Estimates for ideal, clean interfaces

Within ML-estimated r2SCAN+rVV10, cubic LuNiSb(110) covered by cubic LaPd3(110) (remark: this method failed a lab check: work of separation) is found to have a work per unit area to separate the interface into two free surfaces of 2.98 J m-2. Within ML-estimated r2SCAN+rVV10, pyrite CuS2(100) covered by hexagonal NbN(10-12) is found to have a work per unit area to separate the interface into two free surfaces of 4.22 J m-2. Pnma IrGe(101) on Pnma Ca2Ge(001) was studied in ML-estimated r2SCAN+rVV10 (remark: this method failed a lab check: work of separation), where its work per unit area to separate the interface into two free surfaces equals 2.19 J m-2. Within ML-estimated r2SCAN+rVV10, Fm-3m Al(110) on Pnma Cs2S(100) (remark: this method failed a lab check: work of separation) is found to have a work per unit area to separate the interface into two free surfaces of 0.33 J m-2. bct In(110) covered by WC-type ZrTe(11-20) was studied in ML-estimated r2SCAN+rVV10, where its work per unit area to separate the interface into two free surfaces equals 1.32 J m-2. Within ML-estimated r2SCAN+rVV10, Pm-3m Ba3SnO(110) on R-3m Ti8C5(0001) is found to have a work per unit area to separate the interface into two free surfaces of 1.12 J m-2. Within ML-estimated r2SCAN+rVV10, D03 LaMg3(100) covered by rhombohedral HgIn(10-14) is found to have a work per unit area to separate the interface into two free surfaces of 2 J m-2. trigonal Se(10-10) covered by zircon-type ZrSiO4(110) was studied in ML-estimated r2SCAN+rVV10, where its work per unit area to separate the interface into two free surfaces equals 0.21 J m-2. Pd(111) on Ta-ended Ta2AlC(0001) (211 MAX structure) was studied in ML-estimated r2SCAN+rVV10 (remark: this method has passed no lab check, and failed one on pairs that react), where its reversible work per unit area to separate the interface into two free surfaces equals 5.45 J m-2. Within ML-estimated r2SCAN+rVV10, Sr(111) on MoSi2(001) (molybdenum disilicide structure) (remark: this method has passed no lab check, and failed one on pairs that react) is found to have a reversible work per unit area to separate the interface into two free surfaces of 2.23 J m-2. rhombohedral B6As(10-11) covered by tetragonal GeO2(110) was studied in ML-estimated r2SCAN+rVV10, where its work per unit area to separate the interface into two free surfaces equals 1.77 J m-2. Within ML-estimated r2SCAN+rVV10, CsCl-type TiTc(111) covered by H-phase Ti2AlN(0001) is found to have a work per unit area to separate the interface into two free surfaces of 4.82 J m-2.